Estimated by a model fitted to DFT

## Pm-3m thorium monotelluride (110) with a Pnma Pd₃B (001) overlayer
ML-estimated r2SCAN+rVV10 results
work per unit area to separate the interface into two free surfaces: 2.8 J m⁻²

## P4/mmm TiAlN₂ (110) [rock salt (100)] with a P4/mmm BaNb₄O₆ (100) overlayer
ML-estimated r2SCAN+rVV10 results
work per unit area to separate the interface into two free surfaces: 4 J m⁻²

## P4₁2₁2 silica (101) with a R-3m arsenic (0001) overlayer
ML-estimated r2SCAN+rVV10 results
remark: this method failed a lab check: work of separation
work per unit area to separate the interface into two free surfaces: 1.2 J m⁻²

## Fm-3m Ni(110) on Pmc21 AlGaN2(100) [wurtzite (11-20)]
ML-estimated r2SCAN+rVV10 results
remark: this method failed a lab check: work of separation
work per unit area to separate the interface into two free surfaces: 2.4 J m⁻²

## Pm-3m TbHg(100) on C2/m As2Te3(100)
ML-estimated r2SCAN+rVV10 results
remark: this method failed a lab check: work of separation
work per unit area to separate the interface into two free surfaces: 2.8 J m⁻²

## tantalum (110) coating on yttrium phosphate (100)
ML-estimated r2SCAN+rVV10 results
remark: this method failed a lab check: a work of adhesion's change between two substrates
reversible work per unit area to separate the interface into two free surfaces: 1.2 J m⁻²

## Im-3m iron (111) with a Cmcm hafnium pentatelluride (010) overlayer
ML-estimated r2SCAN+rVV10 results
work per unit area to separate the interface into two free surfaces: 1.6 J m⁻²

## P6₃mc aluminum nitride (11-20) with a R-3m antimony telluride (0001) overlayer
ML-estimated r2SCAN+rVV10 results
work per unit area to separate the interface into two free surfaces: 0.5 J m⁻²

## C2/m arsenic telluride (201) with a P6₃/mmc Ta₃AlC₂ (0001) overlayer
ML-estimated r2SCAN+rVV10 results
remark: this method failed a lab check: work of separation
work per unit area to separate the interface into two free surfaces: 2.8 J m⁻²

## Fd-3m ZrW2(100) on R-3 La4Ti3O12(10-14)
ML-estimated r2SCAN+rVV10 results
remark: this method failed a lab check: work of separation
work per unit area to separate the interface into two free surfaces: 2.1 J m⁻²

## Pnma yttrium orthoferrite (110) with a P6₃22 barium aluminate (0001) overlayer
ML-estimated r2SCAN+rVV10 results
work per unit area to separate the interface into two free surfaces: 2.3 J m⁻²

## P63/mcm Hf5Si3(0001) on Cmcm AgCuS(001)
ML-estimated r2SCAN+rVV10 results
remark: this method failed a lab check: work of separation
work per unit area to separate the interface into two free surfaces: 3.5 J m⁻²

## F-43m zinc telluride (110) with a Cmcm magnesium dititanate (001) overlayer
ML-estimated r2SCAN+rVV10 results
work per unit area to separate the interface into two free surfaces: 0.4 J m⁻²

## Fm-3m calcium oxide (100) with a Pbcn rhodium(III) oxide (100) overlayer
ML-estimated r2SCAN+rVV10 results
work per unit area to separate the interface into two free surfaces: 1.3 J m⁻²

## P6/mmm YCu₅ (10-10) with an Ibam Ti₆Ge₅ (010) overlayer
ML-estimated r2SCAN+rVV10 results
work per unit area to separate the interface into two free surfaces: 2.7 J m⁻²

## P6₃mc cadmium sulfide (0001)B with a R-3m antimony telluride (0001) overlayer
ML-estimated r2SCAN+rVV10 results
work per unit area to separate the interface into two free surfaces: 0.4 J m⁻²

## P6₃/mmc tungsten diselenide (0001) with an Immm Li₂PdO₂ (001) overlayer
ML-estimated r2SCAN+rVV10 results
work per unit area to separate the interface into two free surfaces: 0.3 J m⁻²

## CuZn (110) coating on N-ended tungsten carbide-structured tantalum nitride (10−12)
ML-estimated r2SCAN+rVV10 results
remark: this method has passed no lab check, and failed one on pairs that react
reversible work per unit area to separate the interface into two free surfaces: 1.8 J m⁻²

## Ccce AuSn4(010) on F-43m ScPtSb(110)
ML-estimated r2SCAN+rVV10 results
remark: this method failed a lab check: work of separation
work per unit area to separate the interface into two free surfaces: 1.4 J m⁻²

## F-43m zinc sulfide (110) with a P4/mmm titanium aluminide (101) overlayer
ML-estimated r2SCAN+rVV10 results
remark: this method failed a lab check: work of separation
work per unit area to separate the interface into two free surfaces: 1.6 J m⁻²

## Cmcm nickel monoboride (111) with a C2/m titanium monoxide (20-1) overlayer
ML-estimated r2SCAN+rVV10 results
work per unit area to separate the interface into two free surfaces: 3 J m⁻²

## Fm-3m hafnium carbide (100) with a Fddd titanium disilicide (010) overlayer
ML-estimated r2SCAN+rVV10 results
work per unit area to separate the interface into two free surfaces: 2.2 J m⁻²

## R-3m Ca₂PI (10-14) with a Pmn2₁ Te₂SO₇ (010) overlayer
ML-estimated r2SCAN+rVV10 results
work per unit area to separate the interface into two free surfaces: 0.3 J m⁻²

## P6/mmm tantalum diboride (10-12) with a P4/mmm CoPt (100) overlayer
ML-estimated r2SCAN+rVV10 results
work per unit area to separate the interface into two free surfaces: 4.1 J m⁻²

## R-3m antimony telluride (0001) with a Pm-3m TiRe (100) overlayer
ML-estimated r2SCAN+rVV10 results
remark: this method failed a lab check: work of separation
work per unit area to separate the interface into two free surfaces: 2.5 J m⁻²

## R-3m MgAl₂Se₄ (0001) with a P2₁3 PtAl (111) overlayer
ML-estimated r2SCAN+rVV10 results
remark: this method failed a lab check: work of separation
work per unit area to separate the interface into two free surfaces: 0.9 J m⁻²

## P-3m1 lanthanum oxysulfide (0001) with a R-3m sodium yttrium sulfide (0001) overlayer
ML-estimated r2SCAN+rVV10 results
work per unit area to separate the interface into two free surfaces: 0.6 J m⁻²

## Pm-3n Nb3Te(111) on Fm-3m Mg2Si(111)
ML-estimated r2SCAN+rVV10 results
remark: this method failed a lab check: work of separation
work per unit area to separate the interface into two free surfaces: 2.5 J m⁻²

## P6₃/mmc vanadium phosphide (10-10) with a Pm-3m CuAu₃ (100) overlayer
ML-estimated r2SCAN+rVV10 results
work per unit area to separate the interface into two free surfaces: 2.4 J m⁻²

## Cmce BaB₂Se₆ (001) with a Fm-3m scandium antimonide (100) overlayer
ML-estimated r2SCAN+rVV10 results
remark: this method failed a lab check: work of separation
work per unit area to separate the interface into two free surfaces: 0.3 J m⁻²

## Pca2₁ cobalt sulfarsenide (120) with a Fd-3m germanium (110) overlayer
ML-estimated r2SCAN+rVV10 results
work per unit area to separate the interface into two free surfaces: 1.3 J m⁻²

## Fd-3m bismuth ruthenate (111) with an Im-3m niobium (110) overlayer
ML-estimated r2SCAN+rVV10 results
work per unit area to separate the interface into two free surfaces: 4.8 J m⁻²